compound	symmetry	theory	formation energy [eV per atom]
BePO2N	Cc	ML-r²SCAN	-2.02